## film of cubic BAs(110) on orthorhombic BaB2Se6(001)
ML-r²SCAN+rVV10 results
remark: this method failed a lab check
work of separation: 0.4 J m⁻²

## film of B1 MgO(100) on tetragonal CuInSe2(101)
ML-r²SCAN+rVV10 results
remark: this method failed a lab check
work of separation: 0.3 J m⁻²

## film of monoclinic MoTe2(001) on orthorhombic FeP2(010), fit 2
ML-r²SCAN+rVV10 results
remark: this method failed a lab check
work of separation: 0.4 J m⁻²

## film of rhombohedral CaSnF6(01-12) on SrHgO2(001) (Pnma)
ML-r²SCAN+rVV10 results
remark: this method failed a lab check
work of separation: 0.9 J m⁻²

## film of rhombohedral GeSb2Te4(0001) on α-GaF3(0001)
ML-r²SCAN+rVV10 results
remark: this method failed a lab check
work of separation: 0.2 J m⁻²

## Fm-3m PbS(110) on F-43m BAs(100)
ML-r²SCAN+rVV10 results
remark: this method failed a lab check
work of separation: 1.1 J m⁻²

## Pm-3m LaPd3(110) on P63/mmc MoTe2(0001)
ML-r²SCAN+rVV10 results
remark: this method failed a lab check
work of separation: 1.2 J m⁻²

## film of rhombohedral KLaO2(10-14) on rhombohedral InF3(10-11)
ML-r²SCAN+rVV10 results
remark: this method failed a lab check
work of separation: 1.1 J m⁻²

## film of CuAu-I-type MnPt(001) on orthorhombic AlInN2(100) [wurtzite (11-20)]
ML-r²SCAN+rVV10 results
remark: this method failed a lab check
work of separation: 2.8 J m⁻²

## Pm-3n Nb3Te(111) on P4/nmm WO3(001)
ML-r²SCAN+rVV10 results
remark: this method failed a lab check
work of separation: 2.8 J m⁻²

## P-4m2 AlInP2(100) [zincblende (110)] on Fm-3m SrSe(100)
ML-r²SCAN+rVV10 results
remark: this method failed a lab check
work of separation: 0.4 J m⁻²

## film of hexagonal WC(11-20) on α-B6O(01-12), fit 2
ML-r²SCAN+rVV10 results
remark: this method failed a lab check
work of separation: 4.0 J m⁻²

## film of high-temperature BaSiO3(001) on loellingite FeAs2(001), fit 3
ML-r²SCAN+rVV10 results
remark: this method failed a lab check
work of separation: 0.8 J m⁻²

## film of triclinic Mg2V2O7(001) on orthorhombic ZnSiN2(100)
ML-r²SCAN+rVV10 results
remark: this method failed a lab check
work of separation: 1.7 J m⁻²

## film of face-centered cubic Rh(111) on cubic ZnS(100)
ML-r²SCAN+rVV10 results
remark: this method failed a lab check
work of separation: 2.2 J m⁻²

## film of tetragonal Ga2AsP(100) [zincblende (110)] on hexagonal WC(10-10), fit 2
ML-r²SCAN+rVV10 results
remark: this method failed a lab check
work of separation: 1.9 J m⁻²

## film of tetragonal LaCuOS(101) on tetragonal Sn(100)
ML-r²SCAN+rVV10 results
remark: this method failed a lab check
work of separation: 0.8 J m⁻²

## Pm-3m ScF3(110) on R-3m CuInO2(01-12)
ML-r²SCAN+rVV10 results
remark: this method failed a lab check
work of separation: 1.1 J m⁻²

## film of tetragonal TiAl(001) on hexagonal SrAgP(10-10)
ML-r²SCAN+rVV10 results
remark: this method failed a lab check
work of separation: 2.5 J m⁻²

## Fm-3m BaF2(110) on R-3m CuAlO2(01-12)
ML-r²SCAN+rVV10 results
remark: this method failed a lab check
work of separation: 0.6 J m⁻²

## film of cubic GaSb(110) on tetragonal Cu2CdSiTe4(110)
ML-r²SCAN+rVV10 results
remark: this method failed a lab check
work of separation: 0.7 J m⁻²

## film of monoclinic CuAl(11-2) on orthorhombic AlInN2(010) [wurtzite (10-10)]
ML-r²SCAN+rVV10 results
remark: this method failed a lab check
work of separation: 2.5 J m⁻²

## film of cubic SiGe(110) on orthorhombic Ba2ZnAs2(010)
ML-r²SCAN+rVV10 results
remark: this method failed a lab check
work of separation: 0.9 J m⁻²

## film of cubic GaSb(110) on orthorhombic BiNbO4(010)
ML-r²SCAN+rVV10 results
remark: this method failed a lab check
work of separation: 0.4 J m⁻²

## R-3m PdCoO2(01-12) on Amm2 BaTiO3(100)
ML-r²SCAN+rVV10 results
remark: this method failed a lab check
work of separation: 1.5 J m⁻²

## film of hexagonal Ta2AlC(0001) on antifluorite Na2Te(110), fit 2
ML-r²SCAN+rVV10 results
remark: this method failed a lab check
work of separation: 1.3 J m⁻²

## film of Cu3Au-type VIr3(100) on pyroxene-type BiGaO3(001)
ML-r²SCAN+rVV10 results
remark: this method failed a lab check
work of separation: 2.4 J m⁻²

## I4/mmm Pt2Si(112) on R-3 ZnPtF6(01-12)
ML-r²SCAN+rVV10 results
remark: this method failed a lab check
work of separation: 0.8 J m⁻²

## Fm-3m BaF2(111) on Fm-3m CsF(100), fit 2
ML-r²SCAN+rVV10 results
remark: this method failed a lab check
work of separation: 0.3 J m⁻²

## film of hexagonal Nb4AlC3(0001) on tetragonal FeNi(101), fit 3
ML-r²SCAN+rVV10 results
remark: this method failed a lab check
work of separation: 4.7 J m⁻²

## film of β-SiB3(010) on hexagonal WSe2(0001)
ML-r²SCAN+rVV10 results
remark: this method failed a lab check
work of separation: 0.4 J m⁻²

## film of rhombohedral Sr3P2O8(01-12) on orthorhombic SrZrO3(010)
ML-r²SCAN+rVV10 results
remark: this method failed a lab check
work of separation: 1.2 J m⁻²